Approximate values from a learned model (not first-principles results).

ML-r2SCAN predicts that Ti4RhPd3 (No. 123) has a formation energy from the elements of -0.59 eV atom⁻¹.
ML-HSE06 gives UPaCl6 (No. 5) a predicted bandgap of 1.02 eV.
ML-HSE06 + SOC predicts that Zn0.5Cd0.5Se/AlAs0.1875Sb0.8125 on InAs(001) (remark: this method failed a lab check) has a valence band offset Ev(Zn0.5Cd0.5Se) − Ev(AlAs0.1875Sb0.8125) of -0.96 eV.
an ML model of a dielectric-dependent hybrid + SOC predicts that the CaZrO3/PbSnO3 heterojunction, pseudomorphic on LaGaO3(001) (remark: this method failed a lab check) has a conduction band offset Ec(PbSnO3) − Ec(CaZrO3) of -2.12 eV.
ML-r²SCAN with HSE06 band edges predicts that Fe on Dy's site in Dy2FeSe4 (Pnma) (remark: further charges may be stable; 4f levels left out) has a (0/−1) acceptor level above the valence band of 0.90 eV.
ML-r²SCAN+rVV10 predicts that As29S22Si16Te33 glass (remark: a learned potential made the glass) has an E_form of -0.13 eV atom⁻¹.
ML-r²SCAN+rVV10 predicts that Fm-3m Al(100) on P-1 HfZrO4(110) [baddeleyite (110)], fit 4 (remark: this method failed a lab check) has an ideal work of separation (W_sep) of 1.18 J/m^2.
ML-HSE06 gives BeSiP2 (No. 33) a predicted bandgap of 1.98 eV.
ML-r2SCAN gives Y3TiCu8 (R3m) a predicted bandgap of 0.00 eV.
ML-r2SCAN gives Tl3Zn2H6I12Cl3 (No. 15) a conduction-band effective mass of 1.14 mₑ.
ML-HSE06, on the structure from r²SCAN+U gives Ni2Hf3O8 (No. 12) an ε∞ of 3.98.
ML-r²SCAN with HSE06 band edges predicts that Mg on Ga's site in ZnInGaO4 (Cmcm) (remark: further charges may be stable) has a (0/−1) acceptor level above the valence band of 1.14 eV.